Approximate values from a learned model (not simulated directly):

ML-DFT (r2SCAN) gives the BaMg/a-SiO₂ interface (remark: a learned potential made the glass; this method failed a lab check) an effective work function of 2.8 eV. ML-DFT (r2SCAN) gives the crystalline AuNb/a-Al₂O₃ interface (remark: a learned potential made the glass; this method failed a lab check) an effective work function of 4.3 eV. ML-DFT (r2SCAN) gives the PbSn/a-Al₂O₃ interface (remark: a learned potential made the glass; this method failed a lab check) an effective work function of 4.2 eV. ML-DFT (r2SCAN) predicts that the crystalline NbTiN₂/a-ZrO₂ interface, interfacial oxygen 2 nm⁻² (remark: a learned potential made the glass; this method failed a lab check) has an effective work function of 4.2 eV.